a-Al-Lu-Ca-O (cation ratio Al:Lu:Ca = 65:17:18) by ML-r²SCAN (remark: a learned potential made the glass) -> zero-frequency dielectric constant 10.1
amorphous Si64Y31Ca5 oxynitride with 63% N by ML-r²SCAN (remark: a learned potential made the glass) -> zero-frequency dielectric constant 12.5